| crystal | method | interfacial energy γ [J m⁻²] |
|---|---|---|
| MoIr3/germanium(001) | ML-r²SCAN | 1.01 |
| V4As3/β-Ga2O3(100) | ML-r²SCAN | 1.48 |
| Mo3S4/InAlP2(110) | ML-r²SCAN | 0.69 |
| PdZn/6H-SiC(0001) | ML-r²SCAN | 1.69 |
| titanium diboride/germanium(111) | ML-r²SCAN | 2.16 |
| Ti2Cu3/β-Ga2O3(100) | ML-r²SCAN | -2.56 |
| scandium dihydride/zinc selenide (110) | ML-r²SCAN | -0.28 |
| iron tetraboride/boron arsenide (001) | ML-r²SCAN | 1.83 |
| V3B2/indium phosphide (001) | ML-r²SCAN | 0.87 |
| MgY/InAlAs2(001) | ML-r²SCAN | -1.70 |
| TiAl2 on BP(110) | ML-r²SCAN | 1.51 |
| Pd2Ge/silicon(111) | ML-r²SCAN | 0.30 |